Machine-learning estimates, not calculations

{"formula": "alpha-quartz SiO2", "sg": "P3221", "case": "nearest-neighbor pair of an extra, interstitial copper atom and substitutional cadmium on the silicon sublattice", "xc": "estimated HSE06", "remark": "shallow levels aren't counted", "ε(-1/-3) above the valence band maximum [eV]": 7.35}
{"formula": "Si2N2O", "sg": "Cmc21", "case": "Sb_Si-V_Si complex", "xc": "ML-HSE06", "remark": "shallow levels aren't counted", "location of ε(0/-1) above the valence band edge [eV]": 2.12}